HgCd₂ZnSe₄ (space group P-42m), temperature: 300 by ML-r²SCAN+rVV10 -> average lattice thermal conductivity κ_L at room temperature without isotope scattering (Boltzmann transport equation, r2SCAN) 1.33 W/m-K
63.7Ta₂O₅-13.3Nb₂O₅-23ZrO₂ glass (mol%) by ML-r²SCAN (remark: a learned potential made the glass) -> zero-frequency dielectric constant 20.1
ZnSTe (50% Te)/GaAsSb (93.75% Sb) (substrate: GaAs(001)) by ML-HSE06+SOC (remark: this method failed a lab check) -> valence band offset (first layer relative to the second layer) -1.45 eV
Re(0001) coating on corundum-type In₂O₃(01−12) by ML-r²SCAN+rVV10 with HSE06 band edges -> n-type Schottky barrier -0.33 eV
LiMg₂Mn₂Si₅O₁₄(OH) (space group P-1) by ML-HSE06 -> predicted band gap 4.83 eV
PaTa₂B₃O₁₂ (space group R32), Al-on-Pa substitution by ML-HSE06 (remark: further charges may be stable) -> acceptor level (0/−) above E_v 0.95 eV
Sc₆SiS₄ (space group C2/m) by ML-r²SCAN -> ω_p 2.62 eV
CoAl(110) coating on YVO₄(110) by ML-r²SCAN+rVV10 (remark: this method failed a lab check) -> work of separation 1.03 J/m²
Ba₂Ge (space group Pnma), B-on-Ge substitution by ML-r²SCAN with HSE06 band edges (remark: further charges may be stable) -> acceptor level (0/−) above E_v 0.36 eV
WMoS₄ (space group Cmm2), Mo/W site exchange, charge: 0 by ML-r²SCAN+rVV10 -> defect formation energy E_form of a closely spaced antisite pair -0.03 eV
K₂LaYS₄ (space group P2/m), vacant K site by ML-HSE06 (remark: further charges may be stable) -> acceptor level (0/−) above E_v 0.35 eV
amorphous Si73Zr27 oxynitride with 77% N by ML-r²SCAN (remark: a learned potential made the glass) -> zero-frequency dielectric constant 12.6
Sn in Ru at 900 K by ML-r²SCAN -> grain-boundary segregation free energy ΔG_seg -0.68 eV
Ni₂Ga (space group P-3m1), (0001)-oriented surface by ML-RPBE -> adsorption energy of CH₃ calculated with the RPBE functional 0.88 eV
61.6ZnO-30.3SnO₂-8.1In₂O₃ glass (mol%) by ML-r²SCAN+rVV10 (remark: a learned potential made the glass) -> Young's modulus of elasticity 109 GPa
Mg₂Al₅Zn₃S₆Cl₅O₄ (space group P-1), Li-on-Zn substitution by ML-r²SCAN with HSE06 band edges (remark: further charges may be stable) -> acceptor level (0/−) above E_v 1.46 eV
cubic BaF₂(110)/tetragonal CuGaTe₂(110) interface by ML-r²SCAN+rVV10 with HSE06 band edges -> valence band offset (film relative to the substrate) -5.17 eV
Cu₂RbGaSi₂Se₂ (space group C2) by ML-r²SCAN and r²SCAN+rVV10 -> electronic part of the relative permittivity (ε_el) 9.5
AlFe₂Co₇Ni₁₆ (space group P-6m2), (0001)-oriented surface by ML-r²SCAN -> WF 4.94 eV
HgSc2Hf2O3 (space group P4/mmm), neutral O vacancy, O-rich by ML-LDA -> energy of formation 6.16 eV
Pd(001) coating on TaN-terminated Ta₂N(−12−11) by ML-r²SCAN+rVV10 (remark: this method failed a lab check) -> work of separation 4.64 J/m²
Ca₂SiO₄ (space group P2₁/c), La-on-Ca substitution by ML-r²SCAN with HSE06 band edges (remark: further charges may be stable) -> donor level (+/0) above E_v 5.93 eV
W, dilute Sb impurity by ML-r²SCAN -> heat of solution with respect to the pure elemental solute 2.21 eV
P₄Pb₃Se₂N₁₂ (space group Cmmm), (100)-oriented surface by ML-r²SCAN -> surface energy 0.48 J/m²